{"formula": "Sr5As7P", "sg": "P3m1", "case": "Sr vacancy diffusion, ion charge: 2, path: the easiest", "xc": "ML-r2SCAN+rVV10 on a learned potential's paths", "migration barrier [eV]": 1.0}
{"formula": "InSbS3", "sg": "Pnma", "case": "S vacancy diffusion, ion charge: -2, path: the easiest", "xc": "ML-r2SCAN+rVV10 on a learned potential's paths", "migration barrier [eV]": 0.8}